Crystal	Space group	System	Theory	Formation energy [eV]
Ba8Cu3In4N5	Immm	neutral In vacancy, In-rich	ML-r²SCAN	1.10
YAgGe	P63mc	neutral Ge vacancy, Ge-rich	ML-r²SCAN	2.82
Ba₁₂CuAu₅	C2/m	neutral V_Cu, in the copper-rich limit	ML-r²SCAN	0.02
ordered Mg₀.₅Zn₀.₅Te	Pna2₁	neutral V_Te, in the tellurium-rich limit	ML-r²SCAN+rVV10	3.61
SrTiO₃	Amm2	neutral V_O, in the oxygen-rich limit	ML-r²SCAN	5.34
Cu3Ga7	Im-3m	neutral Cu vacancy, Cu-rich	ML-r²SCAN	0.35
BaSrCu2Sn2	P3m1	neutral Sn vacancy, Sn-rich	ML-r²SCAN	1.89
LiCa₃InAs₂Se₂	P2/m	neutral V_Se, in the selenium-rich limit	ML-r²SCANh	5.10
MgSO4	Cmcm	neutral O vacancy, O-rich	ML-r²SCAN	3.13
Co2RhPt3	Cmmm	neutral Pt vacancy, Pt-rich	ML-r²SCAN	1.86
TmBiSe₃	R3m	neutral V_Se, in the selenium-rich limit	ML-r²SCAN+D4	2.34
Hf₃CuN	Cmcm	neutral V_N, in the nitrogen-rich limit	ML-r²SCAN	4.67